{"formula": "Hg2GeSiP4", "sg": "I-4", "xc": "ML-r2SCAN", "mean phonon frequency [cm-1]": 233}
{"formula": "orthorhombic Ca6Ga8AgPd2", "sg": "Cmcm, No. 63", "xc": "ML-r2SCAN", "resistivity times mean free path along worst axis [×10⁻¹⁶ Ω m²]": 50}
{"formula": "Ni3AuSi2", "sg": "P4/mmm", "xc": "ML-r2SCAN", "resistivity times mean free path along worst axis [×10⁻¹⁶ Ω m²]": 17}
{"formula": "orthorhombic Ba2Ni2Cu", "sg": "Pmmm, No. 47", "xc": "ML-r2SCAN", "density [g/cm³]": 6.0}